an ML model of the study of adsorption in HSE06 (starting from r²SCAN's structures) gives the (210) face of cubic barium copper nickel germanide (Ba9Cu42NiGe15) in #216 an adsorption energy of COOH by HSE06 of -1.69 eV.